Surrogate-model predictions

## Fe<sub>3</sub>C(010)/ZnSiO<sub>3</sub>(100) junction
ML-r2SCAN+rVV10 results
remark: this method failed a lab check: work of separation
work of separation (WoS): 2.1 J/m²

## film of Cd(0001) on PdSi(011)
ML-r2SCAN+rVV10 results
remark: this method has passed no lab check, and failed one on pairs that react
interfacial cleavage energy: 1.6 J/m²

## Pm-3m LuPd(100) on Pcca BiGaO3(001)
ML-r2SCAN+rVV10 results
remark: this method failed a lab check: work of separation
work of separation (WoS): 2.7 J/m²

## Ti<sub>3</sub>B<sub>4</sub>(001)/SnO<sub>2</sub>(101) junction
ML-r2SCAN+rVV10 results
remark: this method failed a lab check: work of separation
work of separation (WoS): 3.8 J/m²

## ScGe(001)/FeP<sub>2</sub>(001) junction
ML-r2SCAN+rVV10 results
remark: this method failed a lab check: work of separation
work of separation (WoS): 2.7 J/m²

## Pm-3m TmIn3(110) on P63/mmc Re(10-10)
ML-r2SCAN+rVV10 results
work of separation (WoS): 3.3 J/m²

## ferroelectric orthorhombic HfO<sub>2</sub>(100)/LiZnN(100) junction
ML-r2SCAN+rVV10 results
work of separation (WoS): 1 J/m²

## Cmcm ZrGe2(010) on I4/mmm Y2BiO2(103)
ML-r2SCAN+rVV10 results
work of separation (WoS): 1.7 J/m²

## PdTe<sub>2</sub>(0001)/TaRu(110) junction
ML-r2SCAN+rVV10 results
work of separation (WoS): 2.5 J/m²

## Pt<sub>2</sub>Te<sub>3</sub>(0001)/rhombohedral GeTe(11-20) junction
ML-r2SCAN+rVV10 results
remark: this method failed a lab check: work of separation
work of separation (WoS): 0.4 J/m²

## Fm-3m ZrN(100) on Cmcm TiSi2(001)
ML-r2SCAN+rVV10 results
work of separation (WoS): 2 J/m²

## V<sub>3</sub>Si(110)/LaMg<sub>3</sub>(111) junction
ML-r2SCAN+rVV10 results
work of separation (WoS): 2.8 J/m²

## TiAl(101)/cubic ZrO<sub>2</sub>(110) junction
ML-r2SCAN+rVV10 results
remark: this method failed a lab check: work of separation
work of separation (WoS): 1.9 J/m²

## NbRh<sub>3</sub>(100)/Ni<sub>3</sub>S<sub>2</sub>(10-11) junction
ML-r2SCAN+rVV10 results
work of separation (WoS): 3.4 J/m²

## Ti<sub>2</sub>InN(10-10)/KAuO<sub>2</sub>(001) junction
ML-r2SCAN+rVV10 results
remark: this method failed a lab check: work of separation
work of separation (WoS): 0.2 J/m²

## Pm-3m ScPt3(100) on Fm-3m ThGe(100)
ML-r2SCAN+rVV10 results
work of separation (WoS): 3.7 J/m²

## P63/mmc Os(10-11) on P6/mmm BaAg5(11-21)
ML-r2SCAN+rVV10 results
work of separation (WoS): 2.9 J/m²

## TiW(100) [bcc (100)]/PtO<sub>2</sub>(010) junction
ML-r2SCAN+rVV10 results
remark: this method failed a lab check: work of separation
work of separation (WoS): 5.8 J/m²

## AlAs(110)/BP(110) junction
ML-r2SCAN+rVV10 results
work of separation (WoS): 1.5 J/m²

## HfSi(001)/LaPb<sub>3</sub>(110) junction
ML-r2SCAN+rVV10 results
work of separation (WoS): 1.8 J/m²

## NiSi(111)/Ti<sub>5</sub>Te<sub>4</sub>(100) junction
ML-r2SCAN+rVV10 results
work of separation (WoS): 1.3 J/m²

## cubic PbTiO<sub>3</sub>(100)/CuGaS<sub>2</sub>(110) junction
ML-r2SCAN+rVV10 results
work of separation (WoS): 0.8 J/m²

## Ti<sub>3</sub>InN(110)/tetragonal BaTiO<sub>3</sub>(110) junction
ML-r2SCAN+rVV10 results
remark: this method failed a lab check: work of separation
work of separation (WoS): 3 J/m²

## Sc<sub>2</sub>Si<sub>2</sub>O<sub>7</sub>(010)/TeO<sub>2</sub>(100) junction
ML-r2SCAN+rVV10 results
work of separation (WoS): 1 J/m²